Estimated by a model fitted to DFT

{"compound": "beta-SiC", "system": "nearest-neighbor pair of a germanium atom occupying a silicon site and germanium at a carbon site", "method": "ML-estimated HSE06", "neutral-state association energy [eV]": -0.13}
{"compound": "fluorite CaF2", "system": "substitutional Si on the Ca sublattice diffusing with a Ca vacancy, q = -2", "method": "surrogate r2SCAN", "rate-limiting migration barrier [eV]": 1.81}
{"compound": "wurtzite AlN", "space_group": "P63mc", "system": "Ni substituting for Al and the C interstitial side by side", "method": "ML-predicted HSE06", "energy gain upon Ni_Al(-1) + C_i(+2) → Ni_Al–C_i(+1) [eV]": 2.45}
{"compound": "diamond (C)", "system": "Te-on-C substitution immediately neighbouring interstitial H", "method": "estimated HSE06", "E_B (neutral) [eV]": 1.81}
{"compound": "sphalerite (ZnS)", "system": "Ge on Zn's site next to Sn on Zn's site", "method": "surrogate HSE06", "binding energy with the Fermi level at mid-gap [eV]": 0.21}
{"compound": "beta-Ga2O3", "space_group": "C2/m", "system": "Mn-on-Ga substitution in the first coordination shell of S on the O sublattice", "method": "ML-HSE06", "reaction energy gain for Mn_Ga(+1) + S_O(+4) → Mn_Ga–S_O(+5) [eV]": -0.57}
{"compound": "ZrSiO4", "space_group": "I41/amd", "system": "interstitial C diffusion, zircon-type, charge +4", "method": "ML-predicted r2SCAN", "migration barrier [eV]": 1.78}
{"compound": "polar orthorhombic HfO2", "system": "complex of Cu replacing a Hf atom and a Sc atom occupying a Hf site", "method": "estimated HSE06", "binding energy (positive if they attract) (Fermi level at the host's own trapped hole's level) [eV]": 0.84}
{"compound": "hexagonal La2O3", "system": "Br on O's site next to P on O's site", "method": "estimated HSE06", "remark": "shallow levels aren't counted", "thermodynamic charge transition level (0/-2) from the valence band [eV]": 4.75}
{"compound": "crystalline InGaZnO4, with Ga and Zn ordered in rows", "system": "B on Ga's site next to interstitial O", "method": "ML-HSE06", "binding energy of the neutral pair [eV]": 0.62}
{"compound": "cubic GaAs", "system": "extra, interstitial Li atom beside Cl at an As site", "method": "ML-HSE06", "remark": "shallow levels aren't counted", "energy of the +3/+1 transition above the valence band top [eV]": 0.56}
{"compound": "litharge-type SnO", "system": "S atom at an interstitial site in charge state -2", "method": "estimated r2SCAN", "migration barrier [eV]": 0.43}
{"compound": "Si", "system": "Ta_i carrying total charge +2, diamond-cubic", "method": "ML-r2SCAN", "diffusion barrier [eV]": 2.35}
{"compound": "rock-salt MgO", "system": "nearest-neighbour configuration of a single Zr atom replacing Mg and substitutional Al on the Mg site", "method": "ML-HSE06", "binding energy (positive if they attract) (Al_Mg(+1) + Zr_Mg(0) + e⁻ → Al_Mg–Zr_Mg(0)) [eV]": 0.38}
{"compound": "β-Si3N4", "space_group": "#176", "system": "interstitial vanadium diffusion, q=+1", "method": "surrogate DFT (r2SCAN)", "migration barrier [eV]": 0.65}
{"compound": "wurtzite ZnO", "system": "Te on O's site next to interstitial F", "method": "ML-HSE06", "remark": "shallow levels aren't counted", "+2/+1 charge-state transition energy above the VBM [eV]": 0.2}
{"compound": "Hf0.5Zr0.5O2 in hafnia's polar orthorhombic form, with Hf and Zr in alternate (001) planes", "system": "single La atom replacing Zr directly beside a single Si atom replacing Zr", "method": "ML-HSE06", "stabilization energy of the pair in La_Zr(0) + Si_Zr(+1) → La_Zr–Si_Zr(+1) [eV]": 0.64}
{"compound": "CdTe", "space_group": "F-43m", "system": "vacancy-mediated O_Te (V_Te partner) [0], zinc-blende", "method": "ML-predicted HSE06", "energy barrier for diffusion (excluding formation) [eV]": 1.76}
{"compound": "c-diindium trioxide", "system": "complex of an interstitial Ni atom and an interstitial vanadium atom", "method": "ML-HSE06", "remark": "shallow levels aren't counted", "transition level above valence band (+5/+3) [eV]": 1.32}
{"compound": "zinc-blende ZnTe", "system": "interstitial Cr, q = +1", "method": "estimated r2SCAN", "migration barrier [eV]": 0.59}
{"compound": "rutile SnO2", "space_group": "P42/mnm", "system": "complex of substitutional Ag on the Sn sublattice and Al in place of one Sn atom", "method": "estimated HSE06", "remark": "shallow levels aren't counted", "position of the -1/-2 level above the VBM [eV]": 1.44}
{"compound": "wurtzite GaN", "system": "P_Ga substitutional defect and a single Si atom replacing Ga side by side", "method": "ML-HSE06", "binding energy (positive if they attract) (Fermi level at mid-gap) [eV]": -0.94}
{"compound": "baddeleyite (ZrO2)", "system": "nearest-neighbour pair of the Ni_i defect and Al occupying one Zr site", "method": "ML-predicted HSE06", "remark": "shallow levels aren't counted", "E(+2/+1) − E_VBM [eV]": 1.15}
{"compound": "Y2O3", "space_group": "Ia-3", "system": "mobile interstitial W in charge state +1, bixbyite", "method": "ML-estimated HSE06", "migration barrier [eV]": 2.02}
{"compound": "hexagonal BN", "system": "silicon substituting for boron paired with a C_i interstitial", "method": "ML-HSE06", "defect-pair binding energy for Si_B(0) + C_i(-1) → Si_B–C_i(-1) [eV]": 3.15}
{"compound": "Cu2O", "space_group": "Pn-3m", "system": "diffusing N interstitials in the -1 charge state, cuprite", "method": "ML-predicted HSE06", "migration barrier [eV]": 1.24}
{"compound": "hafnon, HfSiO4", "system": "B at a site normally held by Si adjacent to the Al_Hf substitutional defect", "method": "surrogate HSE06", "pair binding energy at total charge -1 [eV]": 0.4}
{"compound": "bulk 2H-WS2", "system": "extra, interstitial chromium atom paired with an extra, interstitial sodium atom", "method": "estimated HSE06", "binding energy (positive if they attract) (between neutral defects) [eV]": 0.2}
{"compound": "wurtzite BeO", "space_group": "P63mc", "system": "F_O-Ni_Be pair", "method": "estimated HSE06", "energy lowering upon pairing, F_O(+1) + Ni_Be(0) → F_O–Ni_Be(+1) [eV]": 0.25}
{"compound": "germanium", "system": "nearest-neighbor pair of an extra, interstitial nickel atom and the germanium vacancy", "method": "ML-estimated HSE06", "binding energy of the pair in charge state -2 [eV]": 1.31}
{"compound": "alpha-quartz SiO2", "system": "complex of an extra H atom between lattice sites and the Cu_Si substitutional defect at nearest-neighbour separation", "method": "ML-HSE06", "binding energy of the -1 complex [eV]": 3.65}
{"compound": "Al2O3", "system": "K(Al) diffusing via V(Al) in charge state -5, corundum", "method": "estimated r2SCAN", "kinetic barrier to long-range diffusion [eV]": 2.64}